Cs3NbSeS3 (C2/m) by ML-DFT-HSE06 => predicted electronic band gap 3.23 eV
Ba3MnPd4F16 (P1) by ML-DFT-HSE06 => predicted electronic band gap 2.03 eV
TlIn7Sb24Se48 (Cm) by ML-HSE06+D3 => predicted electronic band gap 1.13 eV
CdGa3AsSe4 (Pnma) by ML-HSEsol => predicted electronic band gap 1.96 eV
PrNHCl (P63mc) by ML-G0W0 with spin-orbit coupling (remark: 4f levels left out) => predicted electronic band gap 5.36 eV
SnH10C14N18O16 (P-43m) by ML-DFT-HSE06 => predicted electronic band gap 4.89 eV
Ba4BiSbO8 (Cmmm) by ML-DFT-HSE06 => predicted electronic band gap 2.80 eV
Cd3MnCl8 (R-3m) by ML-DFT-HSE06 => predicted electronic band gap 4.35 eV